Approximate values: calculated results with some random noise added.

With exchange and correlation described by approximate DFT (r2SCAN), the E_mig for 3D diffusion for Sb migration by the interstitial mechanism in C (Fd-3m, diamond-cubic, charge 0, unpaired electrons: 1) is about 5.6 eV.
The value we adopt for the approximate r2SCAN (VASP, relaxed, k points: 4) change in electron Schottky barrier height of the Ga-on-Ge substitutional defect in the amorphous Ti₀.₅₀(Si,Ge)0.50 overlayer on Si₀.₅Ge₀.₅ (contact sample 3, site 13, neighbouring atoms: 8 Ti and 1 Si) is -0.04 eV.
Using approximate DFT (r2SCAN), we find that the GB segregation energy at the energetically preferred site for Nb in hcp Co at 850 K is -0.55 eV.
For a system consisting of Si on La's site next to Y on La's site in hexagonal La2O3 (P-3m1), the approximate hybrid DFT (HSE06) metastable (+/0) thermodynamic transition level below the conduction band edge is about 0.6 eV.
Entry for P-site O next to P-site O in indium phosphide (InP): approximate hybrid DFT (HSE06) pairing energy (neutral defects, positive means attraction) = 0.8 eV.
For Be on Al's site next to O on As's site in zinc-blende AlAs (F-43m), the pairing energy (neutral defects, positive means attraction) at the approximate hybrid DFT (HSE06) level of theory is about 2.3 eV.
Approximate DFT (r2SCAN) predicts the dopant segregation energy (interface minus Si bulk) for antimony occupying Ge or Si lattice sites at the interface of germanium on (110)-oriented silicon (1.59×10¹⁴ atoms/cm²) to be -0.08 eV.
